Machine-learning estimates, not calculations

P4/mmm FePt(100) on Pm-3m LaZn(100); surrogate r2SCAN+rVV10; work of interfacial separation: 3.67 J/m2
TiAl3(101) grown on CuAl2(110); surrogate r2SCAN+rVV10; work of interfacial separation: 2.79 J/m2
NiSi2(110) grown on Ta2N(0001); surrogate r2SCAN+rVV10; work of interfacial separation: 4.4 J/m2
P41212 SiO2(001) on F-43m LiZnN(100); surrogate r2SCAN+rVV10; work of interfacial separation: 3.15 J/m2
BaSnO3(100) grown on PbCl2(100); surrogate r2SCAN+rVV10; work of interfacial separation: 0.59 J/m2
TaN(11-20) (P-62m) grown on Ti8C5(01-12); surrogate r2SCAN+rVV10; work of interfacial separation: 2.95 J/m2
LaCd(110) grown on tetragonal BaTiO3(100); surrogate r2SCAN+rVV10 (remark: this method failed a lab check: work of separation); work of interfacial separation: 2.5 J/m2
CdCN2(11-20) grown on KBr(110); surrogate r2SCAN+rVV10; work of interfacial separation: 0.62 J/m2
Mo5Si3(110) grown on PtCoO2(0001); surrogate r2SCAN+rVV10; work of interfacial separation: 6.34 J/m2
P6/mmm VB2(10-12) on R-3m KLaS2(10-14); surrogate r2SCAN+rVV10 (remark: this method failed a lab check: work of separation); work of interfacial separation: 1.52 J/m2
Ba3TiS5(001) grown on cubic CdSe(100); surrogate r2SCAN+rVV10; work of interfacial separation: 0.99 J/m2
HfIr3(110) grown on PtSn(10-11); surrogate r2SCAN+rVV10; work of interfacial separation: 3.73 J/m2